Estimates, from a fitted model

# ML-estimated average atomic volume [Å³]; ML-estimated Debye temperature [K]
Fe1 H3 O6 Si3: 12.91, 410
aluminum barium neodymium oxide AlBaNdO4: 14.27, 426
Ba2Zr6Zn2TeF23: 15.35, 290
orthorhombic Cd1 F2 H8 O4 [Pca2_1, #29]: 8.90, 330
potassium barium tungsten oxide K12Ba3WO12: 20.9, 254
Co1 H8 N2 O4 P4: 11.17, 334
europium barium oxide Eu0.92Ba0.08O: 17.46, 335
cobalt carbide Co23C6: 9.76, 410